Estimates for ideal, clean interfaces

compound & theory & remark & result \\
\hline
tetragonal HfH$_{2}$(112) grown on cubic PbS(100) & ML-r²SCAN+rVV10 & this method failed a lab check: work of separation & interface separation energy 1.64 J m-2 \\
orthorhombic V$_{2}$C(010) grown on hexagonal YB$_{2}$(11-20) & ML-r²SCAN+rVV10 & - & interface separation energy 3.97 J m-2 \\
tetragonal Zr$_{5}$Te$_{4}$(100) grown on hexagonal Ti(10-11) & ML-r²SCAN+rVV10 & - & interface separation energy 1.85 J m-2 \\
body-centered cubic K(111) grown on cubic TiRu(111) & ML-r²SCAN+rVV10 & - & interface separation energy 1.32 J m-2 \\
Fe(110) on BeO(10−10) (wurtzite structure) & ML-r²SCAN+rVV10 & this method failed a lab check: a work of adhesion's change between two substrates & work of interfacial separation per unit area 1.46 J m-2 \\
Pm-3m TmIn3(110) on Pnnm In4Te3(010) & ML-r²SCAN+rVV10 & this method failed a lab check: work of separation & interface separation energy 0.88 J m-2 \\
Fm-3m GdSb(100) on Imm2 Cu2GeTe3(010) & ML-r²SCAN+rVV10 & - & interface separation energy 0.76 J m-2 \\
rhombohedral BaTiO$_{3}$(11-20) grown on orthorhombic Sc$_{2}$Te$_{3}$(001) & ML-r²SCAN+rVV10 & - & interface separation energy 1.25 J m-2 \\
cubic Laves phase HfMo$_{2}$(111) grown on cubic RbF(100) & ML-r²SCAN+rVV10 & this method failed a lab check: work of separation & interface separation energy 1.13 J m-2 \\
rhombohedral PdCoO$_{2}$(01-15) grown on cubic KMgF$_{3}$(100) & ML-r²SCAN+rVV10 & this method failed a lab check: work of separation & interface separation energy 0.89 J m-2 \\
hexagonal Re(0001) grown on α-Co$_{2}$Si(101) & ML-r²SCAN+rVV10 & - & interface separation energy 5.3 J m-2 \\
orthorhombic Ta$_{5}$B$_{6}$(010) grown on face-centered cubic Pd(110) & ML-r²SCAN+rVV10 & - & interface separation energy 5.17 J m-2 \\
cubic CoSi(100) grown on cubic HfPdSn(100) & ML-r²SCAN+rVV10 & this method failed a lab check: work of separation & interface separation energy 3.07 J m-2 \\
trigonal Pr$_{2}$O$_{2}$Se(01-11) grown on orthorhombic AgCuS(010) & ML-r²SCAN+rVV10 & - & interface separation energy 0.74 J m-2 \\
tetragonal ZrS(001) grown on cubic BaF$_{2}$(110) & ML-r²SCAN+rVV10 & this method failed a lab check: work of separation & interface separation energy 0.55 J m-2 \\
cubic FeCo(110) grown on rhombohedral BaSiF$_{6}$(10-10) & ML-r²SCAN+rVV10 & this method failed a lab check: work of separation & interface separation energy 0.37 J m-2 \\